Estimates, from a fitted model

Columns: ML-estimated bulk modulus B [GPa]; ML-estimated total thermal conductivity [W/mK]; ML-estimated linear thermal expansion coefficient [ppm/K]; ML-estimated Young's modulus [gigapascals]; ML-estimated melting temperature [kelvin]
C2 Hg1 N2 Rb1 12.8 1.28 26.3 12.1 400
Zn$_{0.8}$Fe$_{0.2}$Se 60 3.77 8.6 68 1500
Ba3MoNbO7.75S0.75 [R-3m] 72 1.42 13.2 99 1700
MnSc2O4 172 7.3 6.6 174 2300
ZrCoSi 167 8.1 9.2 256 2000
Cl2 F1 Sc1 27.8 4.35 12.5 48.7 1100
Cu2 Fe1 N1 O6 61 3.15 13.0 75 910
monoclinic Lu9 O18 Tb1 [P2$_1$/c] 169 3.94 8.0 201 2400
Ga1 Li1 O8 Sc4 156 5.0 9.4 185 2100
Al4 Cr3 115 6.1 14.2 173 1500
CrAlRh2 206 23.2 10.0 264 2000
hexagonal Ge3 O9 Sr1 Ti1 [P$\bar{6}$c2] 103 2.14 3.3 126 1600
TlBi0.9As0.1S2 30.4 0.56 17.6 39.4 880
Ge6P 64 4.77 8.3 109 810
F11 Fe2 Ta1 23.4 2.28 18.2 46.7 740
In1 W1 150 20.8 7.8 201 1700
B2TiS5 24.2 3.59 16.7 45.4 950
Na3GaF6 47.9 2.99 26.4 63 1200
Na5 S4 Sn1 26.0 1.60 27.9 33.1 1100
Ni1 O2 Rb1 56 3.45 17.2 64 1300
V3Pd2C 224 6.7 9.4 227 1700
Br11 Cs1 Cu5 13.9 0.91 29.2 18.4 640
B2 Ir1 311 38.6 6.9 287 1800
Ta0.3BW0.7 342 40.6 5.8 547 3000
Ir1 Pd1 266 104 8.7 311 2100
Se4 Ta3 86 1.71 10.9 118 1800
Ge3 Yb1 75 18.7 16.1 115 1100
La4 N2 O3 102 2.19 10.6 123 1900
Al1 F5 Na2 45.7 3.46 23.1 62 1100
orthorhombic As24 Sb4 [Cmcm] 43.8 1.80 13.9 67 830
Ag3P 81 26.3 20.0 71 950
C1 In1 Sc2 100 27.5 10.0 143 1800